Within ML-r2SCAN, CrNi2Fe3 [Cmmm] is found to have a plasma frequency of 4.18 eV. Within ML-r2SCAN, Mg and Zn on each other's sites in Mg2Zn6SeS7 [C2/m] (charge: 0) is found to have a total energy change on exchanging the positions of two nearby atoms of -0.13 eV.